Compound  Symmetry  Functional  Shear modulus [GPa]
AlAu$_{2}$BaMg  I-4m2  ML-r2SCAN meta-GGA  17.5
Cu$_{3}$FeMnTi$_{3}$  C2/c  ML-r2SCAN meta-GGA  58
Ca$_{3}$Cu$_{4}$Sr  P3m1  ML-r2SCAN meta-GGA  13.1
Ca$_{3}$Ga$_{6}$Hf$_{3}$Ni$_{10}$  P4/mmm  ML-r2SCAN meta-GGA  44.6
SbZnZr  F-43m  ML-r2SCAN meta-GGA  25.7
Gd1 Ge26 Sb1 Si26  #160  ML-r2SCAN meta-GGA  56
Au$_{27}$Mg$_{26}$Y  Pm-3m  ML-r2SCAN meta-GGA  29.5
SrTa$_{2}$  I4/mmm  ML-DFT (PBEsol)  25.8
GdLa$_{2}$LuO$_{12}$Rh$_{2}$Y$_{2}$  P2$_{1}$2$_{1}$2$_{1}$  ML-r2SCAN meta-GGA  67
GeP$_{2}$Zr  R-3c  ML-r2SCAN meta-GGA  55
HfSe$_{10}$Ti$_{4}$  P-3m1  ML-r2SCAN+rVV10  24.9
Ge$_{4}$Zn$_{5}$  I4/m  ML-DFT (PBEsol)  21.2
Y6Zn2CrGa4  P4mm  ML-r2SCAN meta-GGA  39.5
La5PtAu2  Pbam  ML-r2SCAN meta-GGA  13.3
In8(BH4)I7  F-43m  ML-r2SCAN+rVV10  7.4
CaCu$_{2}$Mg$_{2}$PdY$_{2}$  F-43m  ML-r2SCAN meta-GGA  25.0